Approximate values: calculated results with some random noise added.

What does approximate dielectric-dependent hybrid + SOC give for the valence band offset Ev(Sr0.5Pb0.5HfO3) − Ev(BiScO3) of a SrxPb1−xHfO3 (x = 0.5)/BiScO3 heterostructure, coherently strained to (001)-oriented SrSn0.75Ti0.25O3? about 0.06 eV.
[approximate HSE06 + SOC] The valence band offset Ev(In0.4375Al0.5625As0.0625P0.9375) − Ev(GaAs) for an In0.4375Al0.5625As0.0625P0.9375/GaAs heterostructure, coherently strained to (110)-oriented GaAs is about -0.88 eV.
The approximate HSE06 + SOC functional places the valence band offset Ev(Al0.3125Ga0.6875As) − Ev(Ge) for Al0.3125Ga0.6875As/Ge on GaAs(110) at about -0.6 eV.
With approximate HSE06 + SOC, the valence band offset Ev(In0.0625Ga0.9375As0.625P0.375) − Ev(In0.5Al0.3125Ga0.1875P) for In0.0625Ga0.9375As0.625P0.375/In0.5Al0.3125Ga0.1875P on GaAs(001) is about 0.7 eV.
As for Cd0.4375Mg0.5625S0.4375Te0.5625/Hg0.25Zn0.75Se0.1875Te0.8125 on ZnTe(001), the valence band offset Ev(Cd0.4375Mg0.5625S0.4375Te0.5625) − Ev(Hg0.25Zn0.75Se0.1875Te0.8125) with approximate HSE06 + SOC comes out at -0.55 eV.
With exchange and correlation described by approximate HSE06 + SOC, the valence band offset Ev(Al0.375Ga0.625N) − Ev(Al0.25Ga0.75N) for Al0.375Ga0.625N/Al0.25Ga0.75N on GaN(0001) (remark: this method failed a lab check: barrier for holes) is about -0.15 eV.
Question: For an In0.9375Al0.0625As0.8125Sb0.1875/In0.125Al0.5625Ga0.3125Sb heterostructure, coherently strained to (001)-oriented GaSb, what is the valence band offset Ev(In0.9375Al0.0625As0.8125Sb0.1875) − Ev(In0.125Al0.5625Ga0.3125Sb) in approximate HSE06 + SOC? Answer: -0.23 eV.
For reference, the approximate HSE06 + SOC valence band offset Ev(GaSb) − Ev(In0.4375Ga0.5625As0.375Sb0.625) for a GaSb/In0.4375Ga0.5625As0.375Sb0.625 heterostructure, coherently strained to (001)-oriented GaSb is -0.1 eV.
For the valence band offset Ev(AlAs0.4375Sb0.5625) − Ev(GaAs0.4375Sb0.5625) of AlAs0.4375Sb0.5625/GaAs0.4375Sb0.5625 on InP(001), approximate HSE06 + SOC yields -0.8 eV.
Evaluating the valence band offset Ev(Si) − Ev(Si0.5Ge0.5) for a Si/Si1−xGex (x = 0.5) heterostructure, coherently strained to (110)-oriented Si0.5Ge0.5 with approximate HSE06 + SOC gives about -0.2 eV.
Going by approximate HSE06 + SOC, the valence band offset Ev(In0.4375Ga0.5625As) − Ev(In0.375Al0.625As0.9375P0.0625) for an InxGa1−xAs (x = 0.4375)/In0.375Al0.625As0.9375P0.0625 heterostructure, coherently strained to (001)-oriented InP should be 0.59 eV.
